Estimates, from a fitted model

Students should remember that Fe<sub>12</sub>P<sub>7</sub>Ti<sub>2</sub> has an ML-estimated thermal conductivity of 3.92 W/(m K).

Students should remember that SiBTi has an ML-estimated compression modulus of 201 GPa.

Students should remember that Mn<sub>6</sub>Sn<sub>6</sub>Zn has an ML-estimated Debye characteristic temperature of 307 K.

Students should remember that VCoO4 has an ML-estimated bandgap of 1.06 electron volts.

Students should remember that WO<sub>1.78</sub>Se<sub>0.22</sub> has an ML-estimated compressional wave velocity of 6651 m/s.

Students should remember that BiSBr<sub>0.25</sub>Cl<sub>0.75</sub> has an ML-estimated bandgap of 1.57 electron volts.

Students should remember that Au1 Dy4 Mg1 has an ML-estimated volume per atom of 27 Å³.

Students should remember that HgSb<sub>2</sub>Si has an ML-estimated thermal conductivity of 3.25 W/(m K).